Machine-learning estimates, not calculations

Within ML-predicted r2SCAN+rVV10, Bi<sub>4</sub>Ge<sub>3</sub>O<sub>12</sub>(110) [I-43d]/Lu<sub>2</sub>O<sub>3</sub>(110) [Ia-3] is found to have a work of separation W<sub>sep</sub> of 2.06 J m-2.